Neural-network predictions for known or invented materials:

MgHgBe2S4 (P63cm), (10-10) surface, from the bulk band edges | ML-HSE | valence band maximum below the vacuum level 6.61 eV
Fe$_{8}$MnO$_{16}$Zn$_{3}$ (No. 160), (11-20) facet, from the bulk band edges | ML-HSE | valence band maximum below the vacuum level 6.21 eV
KMgH3 (R-3m), (10-11) surface, from the bulk band edges | ML-r²SCAN | valence band maximum below the vacuum level 4.09 eV
As$_{2}$HgZn (No. 2), (102) facet, from the bulk band edges | ML-HSE | valence band maximum below the vacuum level 4.86 eV
AsBiS$_{2}$Se$_{2}$ (No. 2), (011) facet, from the bulk band edges | ML-r2SCAN+rVV10 | valence band maximum below the vacuum level 6.07 eV
Ni2TiSi2O8 (Pc), (010) surface, from the bulk band edges | ML-HSE | valence band maximum below the vacuum level 8.38 eV
Na3NiH5 (Cmcm), (150) surface, from the bulk band edges | ML-r²SCAN | valence band maximum below the vacuum level 2.83 eV
GaIn$_{3}$P$_{4}$ (No. 121), (102) facet, from the bulk band edges | ML-HSE | valence band maximum below the vacuum level 5.61 eV
YThO2N (P-31m), (20-21) surface, from the bulk band edges | ML-r²SCAN | valence band maximum below the vacuum level 4.23 eV
InP$_{2}$ (No. 15), (110) facet, from the bulk band edges | ML-HSE | valence band maximum below the vacuum level 5.10 eV
Ag2CdSiS4 (I-42m), (001) surface, from the bulk band edges | ML-HSE | valence band maximum below the vacuum level 5.64 eV
Ni$_{4}$O$_{6}$Pt (No. 167), (11-20) facet, from the bulk band edges | ML-HSE | valence band maximum below the vacuum level 6.15 eV